Surrogate-model predictions

Q: What does surrogate HSE06 give for the complex formed by Fe on the Si site and Ti on the Si site in beta-Si<sub>3</sub>N<sub>4</sub>?
A: The binding energy of the complex (positive if bound) for E<sub>F</sub> at the CBM is -1.17 eV.